Learned estimates of DFT results for real and hypothetical materials (not first-principles results):

When the BaGe0.25Hf0.75O3/SrSnO3 heterojunction, (001) orientation, at the in-plane lattice constant of SrZr0.5Ti0.5O3 is calculated with an ML model of a dielectric-dependent hybrid with spin–orbit coupling (remark: this method failed a lab check), the conduction band offset ΔEc (positive if lower in BaHf0.75Ge0.25O3) is -2.00 eV.
We ran ML-r²SCAN+rVV10 on V_Cs[0] in CsP (space group P212121) (Cs-rich) and found that its E_form is 1.55 eV.
We ran ML-r²SCAN+rVV10 on a (100) slab of S3Sb2 (space group P2/c) and found that its E_vac − E_VBM is 5.71 eV.
When AgRu(SeO4)2 (space group C2/m) is calculated with ML-r²SCAN and HSE06, the static εr is 8.9.
When C5H11Cl2NO2LaS (space group P1) is calculated with ML-r²SCAN+rVV10, the effective mass (holes) is 9.8 m_0.
When an isolated Co solute atom in fcc Cu is calculated with ML-DFT-r2SCAN, the solution enthalpy referenced to the pure solute element is 0.53 eV.
When CoNa3O4 (space group Pmn21) is calculated with ML-PBEsol+U, the static εr is 7.5.
We ran ML-DFT-r2SCAN on a crystalline Ta3V/a-ZrO2 gate stack, with 2 interfacial O atoms per nm² (remark: a learned potential made the glass; this method failed a lab check) and found that its effective gate work function φm,eff is 3.73 eV.
When NNbO (space group P21/c) is calculated with ML-DFT-r2SCAN (remark: without LO-TO splitting), the ω_max(Γ) is 818 cm-1.
We ran ML-DFT-HSE06 on NaLi2ErBr6 (space group R3) (remark: 4f levels left out) and found that its estimated electronic band gap is 5.76 eV.
We ran ML-DFT-r2SCAN on amorphous Te77La23 oxynitride with 30% N (remark: a learned potential made the glass) and found that its estimated energy gap including band tails is 2.01 eV.
When Al3CsO5 (space group P-6m2) is calculated with ML-r²SCAN+rVV10, the G is 69 GPa.
We ran ML-DFT-HSE06 on Si_Ga in Bi25GaO39 (space group P1) (remark: further charges may be stable) and found that its (1+/0) charge transition level above the VBM is 3.31 eV.
When Sn3Bi3Br3F20 (space group P-31m) is calculated with ML-r²SCAN+rVV10, the bulk modulus B is 38.0 GPa.
We ran ML-DFT-r2SCAN on O9Si3Tm2 (space group P63/mcm) and found that its bulk modulus B is 144 GPa.
When V_Ca in Ca4SeSn4Te7 (space group I4mm) (in the growth that favours it most) is calculated with ML-r²SCAN+rVV10 with HSE06 band edges (remark: further charges may be stable), the formation energy for EF in the middle of the band gap is -0.35 eV.
When InNiO7PSi (space group P-1) is calculated with ML-DFT-r2SCAN, the estimated electronic band gap is 2.67 eV.
When non-crystalline Zn-Sn-Al-Ga-O (cation ratio Zn:Sn:Al:Ga = 58:22:12:8) is calculated with ML-r²SCAN+rVV10 (remark: a learned potential made the glass), the Young's modulus (Y) is 110 GPa.
When Ba8Ge7K7O45Pb2Ta7 (space group P3m1) (temperature: 300) is calculated with ML-DFT-r2SCAN, the mean κ_lat at room temperature with no phonon–isotope scattering (r2SCAN phonon BTE) is 2.06 W m-1 K-1.
We ran ML-DFT-PBEsol on AgIn2N4Tl4Zr8 (space group Pm) and found that its estimated electronic band gap is 0.00 eV.
We ran an ML model of a dielectric-dependent hybrid with spin–orbit coupling on the SrTiO3/BiSc0.75Al0.25O3 heterojunction, (001) orientation, at the in-plane lattice constant of NaSbO3 (remark: this method failed a lab check) and found that its conduction band offset ΔEc (positive if lower in SrTiO3) is 0.69 eV.
When amorphous SiO2/HfO2 with an oxide layer of 50% Lu and 50% U is calculated with ML-DFT-r2SCAN (remark: a learned potential made the glass; this method failed a lab check; the HfO2 is largely crystalline), the gate threshold voltage shift is -0.103 V.
We ran ML-r²SCAN+rVV10 on GeInSn2Te4 (space group P2/m) and found that its G is 23.7 GPa.
We ran ML-r²SCAN+rVV10 with HSE06 band edges on the cubic Sc2O3(110)/cubic C(111) interface and found that its valence band offset ΔEv (positive if lower in C) is -1.73 eV.
We ran ML-r²SCAN, quasi-harmonic to first order on BaN6W4 (space group Pmm2) and found that its mean linear thermal expansion coefficient at room temperature from r2SCAN is 4.4 10⁻⁶/K.
We ran ML-DFT-HSE06 on a (10-1) slab of Ba2Cl7Sc (space group P21/c) (from the bulk band edges) and found that its E_vac − E_VBM is 8.00 eV.
When BiF6Sr (space group Pmmn) is calculated with ML-r²SCAN+rVV10, the ΔHf is -2.98 eV/atom.
We ran ML-DFT-r2SCAN on non-crystalline Hf-Sc-O (cation ratio Hf:Sc = 88:12) (remark: a learned potential made the glass) and found that its zero-frequency dielectric constant is 19.4.
When the trigonal MgI2(01-11)/tetragonal TeO2(100) interface is calculated with ML-r²SCAN+rVV10 with HSE06 band edges, the valence band offset ΔEv (positive if lower in TeO2) is 0.98 eV.
When a (105) slab of Co4Ni3 (space group I4/mmm) is calculated with ML-DFT-r2SCAN, the electron work function is 4.91 eV.
We ran ML-DFT-r2SCAN on Bi2MnO6Ti (space group P21) and found that its electron effective mass m* is 1.00 m_0.
When a (01-2) slab of BaGa2S2Se2 (space group P1) is calculated with ML-r²SCAN+rVV10, the surface energy is 0.55 J/m².